Rough figures, taken from calculations and perturbed at random

Task: estimate the approximate HSE06 result for the Y_Hf-Y_Hf complex in polar orthorhombic HfO2.
Answer: binding energy when E_F lies at the conduction band's bottom -0.52 eV